# Machine-learning estimates for materials that may not exist (not simulated directly)

We ran ML-r²SCAN+rVV10 on the (120) surface of Rb3Pb6I10Br5 (P212121) (from the bulk band edges) and found that its ionization potential (IP) is 6.25 eV.
When a (10-1) slab of Cr3 Na1 O8 (C2/m) (from the bulk band edges) is calculated with ML-r²SCAN+U, the ionization potential (IP) is 7.61 eV.
We ran ML-hybrid DFT (HSE06) on a (111) slab of Bi1 Ca6 N2 Sb1 (Fm-3m) (from the bulk band edges) and found that its ionization potential (IP) is 4.12 eV.
We ran ML-hybrid DFT (HSE06) on a (100) slab of Ba1 H6 Ir1 K1 (F-43m) (from the bulk band edges) and found that its ionization potential (IP) is 5.61 eV.
When a (0001) slab of Bi2 Ca1 O9 Sr3 (P-3m1) (from the bulk band edges) is calculated with ML-DFT (r2SCAN), the ionization potential (IP) is 4.00 eV.
When a (101) slab of Ba1 Ge2 O2 (I41/amd) (from the bulk band edges) is calculated with ML-hybrid DFT (HSE06), the ionization potential (IP) is 3.40 eV.
We ran ML-DFT (r2SCAN) on a (101) slab of Mg2 O16 Sr3 Zn11 (Pnma) (from the bulk band edges) and found that its ionization potential (IP) is 5.19 eV.
We ran ML-hybrid DFT (HSE06) on a (001) slab of Cu5 Nb2 O10 (P-1) (from the bulk band edges) and found that its ionization potential (IP) is 7.74 eV.
We ran ML-DFT (r2SCAN) on a (100) slab of La2 O9 Ti3 (I23) (from the bulk band edges) and found that its ionization potential (IP) is 6.12 eV.
We ran ML-r²SCAN+rVV10 on a (100) slab of Ag2 Ge1 O2 S1 (Cmc21) (from the bulk band edges) and found that its ionization potential (IP) is 5.76 eV.
When a (010) slab of O4 V1 Zr1 (C2/m) (from the bulk band edges) is calculated with ML-hybrid DFT (HSE06), the ionization potential (IP) is 6.57 eV.
We ran ML-hybrid DFT (HSE06) on a (010) slab of Ba1 Ca4 O5 (C2/m) (from the bulk band edges) and found that its ionization potential (IP) is 4.35 eV.
We ran ML-DFT (r2SCAN) on a (001) slab of F2 Pb2 Te1 (I4/mmm) (from the bulk band edges) and found that its ionization potential (IP) is 4.97 eV.
When a (001) slab of Ba1 Mn2 O3 (Immm) (from the bulk band edges) is calculated with ML-DFT (r2SCAN), the ionization potential (IP) is 2.91 eV.
When a (010) slab of Al2 Se2 Te1 (Cc) (from the bulk band edges) is calculated with ML-DFT (r2SCAN), the ionization potential (IP) is 5.78 eV.
We ran ML-DFT (r2SCAN) on a (1-10) slab of B7 Ga1 (P1) (from the bulk band edges) and found that its ionization potential (IP) is 5.00 eV.